formula & symmetry & system & functional & κL (avg., isotopically pure, 300 K, r2SCAN-BTE) [W/mK] \\
\hline
tetragonal LuAlO3 & I4/mcm, no. 140 & - & ML-r2SCAN & 6.2 \\
triclinic NdNb7O19 & P1, no. 1 & temperature: 300 & ML-r2SCAN & 2.38 \\